Estimated by a model fitted to DFT

- Pm-3n Mo3Ge(100) on P-43m Cu3NbS4(100): surrogate r2SCAN+rVV10 (remark: this method failed a lab check: work of separation) work of separation per unit area 1.89 J m⁻²
- cubic Cu(100) grown on cubic GaSb(110): surrogate r2SCAN+rVV10 (remark: this method failed a lab check: work of separation) work of separation per unit area 1.64 J m⁻²